Machine-learning estimates, not calculations

We ran ML-DFT (r2SCAN) on interstitial N (Nᵢ) diffusion in 4H-SiC (3- charge state) and found that its migration barrier is 2.59 eV.